cubic NaCl(100) on hexagonal WN(10-10) by ML-r²SCAN+rVV10 (remark: this method failed a lab check) → work of separation 0.33 J/m²
cubic Ca(100) on tetragonal TaTe4(110), fit 2 by ML-r²SCAN+rVV10 (remark: this method failed a lab check) → work of separation 1.99 J/m²
bilayer of PdCl2 by ML-r²SCAN+rVV10 (remark: this method failed a lab check) → work of separation 0.258 J/m²
Bi4SiSbTe2 in P2/m by ML-r²SCAN+rVV10 → bulk modulus 53 GPa
Sr2Ag3Pt4 in Cm by ML-DFT-r2SCAN → shear modulus 39.1 GPa
W in Pm-3n, isolated Pd solute atom by ML-DFT-r2SCAN → heat of solution from its element 0.66 eV
FeNb3Se6 in P6322 by ML-DFT-r2SCAN → formation energy -0.93 eV/atom
ordered Ba0.8Sr0.2O in I4/m, barium-site lanthanum (La_Ba) by ML-DD-RSH-CAM (remark: further charges may be stable) → transition level above valence band (+1/0) 4.82 eV
Ac9Si3Au3Se14S7 in C2/c by ML-r²SCAN+rVV10 → bulk modulus 58 GPa
amorphous 42TeO2–32BaO–26TiO2 (mol%) by ML-r²SCAN with HSE06's shift (remark: a learned potential made the glass; this method failed a lab check) → predicted Tauc gap 3.84 eV
Sr17LaCoTi6Pb2O36 in I4mm by ML-DFT-r2SCAN → static dielectric constant 47.7
amorphous HfO2 covered by NbW, with 2 O/nm² at the interface by ML-DFT-r2SCAN (remark: a learned potential made the glass; this method failed a lab check) → effective work function 3.93 eV